Estimated by a model fitted to DFT

[surrogate r2SCAN+rVV10] I4/mmm TiAl3(001) on Pnma K2SO4(001) (remark: this method failed a lab check: work of separation): work of separation = 0.37 J/m²
[surrogate r2SCAN+rVV10] BaMoO4(101) [I41/a] with an InBO3(10-11) [R-3c] overlayer: work of separation = 0.74 J/m²
[surrogate r2SCAN+rVV10] TaN(10-11) [P-6m2] with a Nb5Te4(100) [I4/m] overlayer: work of separation = 1.81 J/m²
[surrogate r2SCAN+rVV10] Fm-3m ZrC(100) on Pmmn Cu3Sn(100): work of separation = 2.03 J/m²
[surrogate r2SCAN+rVV10] Ba3Nb2O8(01-12) [R-3m] with a CaWO4(101) [I41/a] overlayer: work of separation = 1.08 J/m²
[surrogate r2SCAN+rVV10] GaAs(110) [F-43m] with a Gd3BiO3(100) [C2/m] overlayer: work of separation = 1.18 J/m²
[surrogate r2SCAN+rVV10] Re(0001) on ZnGa2O4(001) (spinel structure) (remark: this method failed a lab check: a work of adhesion's change between two substrates): work of separation = 1.4 J/m²
[surrogate r2SCAN+rVV10] Bi2O3(10-1) [P21/c] with an YIr2(110) [Fd-3m] overlayer (remark: this method failed a lab check: work of separation): work of separation = 1.7 J/m²